A fitted model's guesses (not simulated directly):

| compound | symmetry | theory | result |
|---|---|---|---|
| orthorhombic Ti5Nb(103) surface | Pmmm | ML-r2SCAN meta-GGA | electron work function 3.9 eV |
| triclinic BaB4As2Pd2O14 | P-1 | ML-r2SCAN meta-GGA | electronic part of the relative permittivity at the r²SCAN level 3.5 |